A fitted model's guesses for known or invented materials (not first-principles results).

Compound & Space group & Theory & Mean linear thermal expansion coefficient at 300 K from r2SCAN [ppm/°C] \\
\hline
MgCoO2 & R-3m & ML-r2SCAN, quasi-harmonic to first order & 11.0 \\